Task: estimate the ML-r2SCAN+rVV10 result for amorphous Sr77Si23 oxide (remark: a learned potential made the glass).
Answer: E 58 GPa

Task: estimate the ML-r2SCAN result for Fe-P-W-Ta amorphous alloy (15 at.% P, 7 at.% W and 4 at.% Ta, balance Fe) (remark: a learned potential made the glass; the modulus is about 15% above a fully relaxed glass's).
Answer: E 154 GPa

Q: What does ML-r2SCAN+rVV10 give for amorphous silicon gallium zinc niobium oxide (Si0.52Ga0.19Zn0.16Nb0.13O1.81) (remark: a learned potential made the glass)?
A: The E is 66 GPa.

Q: What does ML-r2SCAN+rVV10 give for amorphous Zn56W19Ge13Si12 oxide (remark: a learned potential made the glass)?
A: The E is 67 GPa.

Task: estimate the ML-r2SCAN+rVV10 result for amorphous Si61Fe39 at 2.836 g/cm³ (remark: a learned potential made the glass).
Answer: E 214 GPa

Task: estimate the ML-r2SCAN+rVV10 result for a-PAlHfON (17.1 at.% P, 10.3 at.% Al, 8.2 at.% Hf, 43.8 at.% O and 20.6 at.% N) (remark: a learned potential made the glass).
Answer: E 125 GPa

Q: What does ML-r2SCAN+rVV10 give for amorphous Zn40Si21In21Hf18 oxide (remark: a learned potential made the glass)?
A: The E is 100 GPa.

Q: What does ML-r2SCAN+rVV10 give for a-(Sn0.67Zr0.21Si0.12)O2 (remark: a learned potential made the glass)?
A: The E is 120 GPa.

Task: estimate the ML-r2SCAN+rVV10 result for amorphous Zn66Ga29W5 oxide (remark: a learned potential made the glass).
Answer: E 90 GPa

Q: What does ML-r2SCAN give for Fe-Al-Co amorphous alloy (34 at.% Al and 18 at.% Co, balance Fe) (remark: a learned potential made the glass; the modulus is about 15% above a fully relaxed glass's)?
A: The E is 145 GPa.

Q: What does ML-r2SCAN+rVV10 give for amorphous niobium hafnium tantalum oxide (Nb0.75Hf0.2Ta0.05O2.4) (remark: a learned potential made the glass)?
A: The E is 77 GPa.

Q: What does ML-r2SCAN+rVV10 give for amorphous aluminum magnesium tellurium hafnium oxide (Al0.46Mg0.27Te0.18Hf0.09O1.5) (remark: a learned potential made the glass)?
A: The E is 114 GPa.